Neural-network predictions for materials that may not exist (not calculations):

Crystal & Symmetry & Method & Remark & Result \\
\hline
Zn₂MgCs₂Si₂H₁₀(1 1 1) slab & C2/c, monoclinic & ML-r²SCAN & - & ionization potential (IP) 4.18 eV \\
interface of In₀.₅₆₂₅Ga₀.₄₃₇₅As with In₀.₈₁₂₅Ga₀.₁₈₇₅As₀.₇₅P₀.₂₅, coherently strained to (001)-oriented InP & - & ML-HSE06 + spin-orbit coupling & this method failed a lab check & valence-band edge of the first layer above that of the second layer 0.05 eV \\